Approximate values: calculated results with some random noise added.

For Ga_Ge or Ga_Si at the interface between Si and the Si$_{0.75}$Ge$_{0.25}$(001) substrate (at a coverage of 0.83 × 10¹⁴ atoms cm⁻²) (remark: the alloy is an ordered stand-in), the dopant segregation energy (interface minus Si bulk) expected from approximate r2SCAN meta-GGA is -0.1 eV.
Using approximate r2SCAN meta-GGA, we find that the interface segregation energy with respect to a bulk-like site in Si$_{0.5}$Ge$_{0.5}$ for Sb in place of Ge or Si at the interface of Si0.5Ge0.5 on Si(001) (1.69×10¹⁴ per cm²) (remark: the alloy is an ordered stand-in) is -0.1 eV.
Estimated interface segregation energy with respect to a bulk-like site in Si$_{0.75}$Ge$_{0.25}$ for Se in place of Ge or Si at the interface of Si0.75Ge0.25 on Si(001) (1.69×10¹⁴ per cm²) (remark: the alloy is an ordered stand-in) (approximate r2SCAN meta-GGA): about 0.0 eV.
Next is B in place of Al or Ga at the interface of Al0.25Ga0.75N on GaN(0001) (2.85×10¹⁴ per cm²), where approximate r2SCAN meta-GGA puts the interface segregation energy with respect to a bulk-like site in Al$_{0.25}$Ga$_{0.75}$N at about 0.04 eV.
Within approximate HSE06 hybrid DFT, the interface segregation energy with respect to a bulk-like site in In$_{0.5}$Ga$_{0.5}$As for manganese substituted for gallium or indium at the interface between In$_{0.5}$Ga$_{0.5}$As and the InP(001) substrate (at a coverage of 1.43 × 10¹⁴ atoms cm⁻²) comes to 0.09 eV.
At the approximate HSE06 hybrid DFT level, the dopant segregation energy (interface minus Si bulk) for Br in an interfacial interstitial site of the Ge-on-Si(110) heterostructure (at a coverage of 1.59 × 10¹⁴ atoms cm⁻²) (remark: another sort of site lies lower) is about -0.2 eV.
